crystal; method; density [g/cm^3]
amorphous Ge27.7Sr8.8Sc3.6O40.1N19.7; an ML model of a learned potential; 4.11
amorphous germanium-arsenic-selenium-sulfur (2 at.% Ge, 22 at.% As, 71 at.% Se and 5 at.% S); an ML model of a learned potential; 4.07
amorphous gallium-silicon-selenium-sulfur (6 at.% Ga, 6 at.% Si, 30 at.% Se and 58 at.% S); an ML model of a learned potential; 2.73
amorphous germanium-antimony-tellurium-selenium (21 at.% Ge, 28 at.% Sb, 45 at.% Te and 6 at.% Se); an ML model of a learned potential; 5.72
amorphous As46Te54; an ML model of a learned potential; 5.39
amorphous gallium-silicon-selenium (9 at.% Ga, 23 at.% Si and 68 at.% Se); an ML model of a learned potential; 3.44
amorphous Te26.7Ti9.4O47.3N16.6; an ML model of a learned potential; 4.69
amorphous Mg22.4La13.8Si6.9O56.9; an ML model of a learned potential; 4.35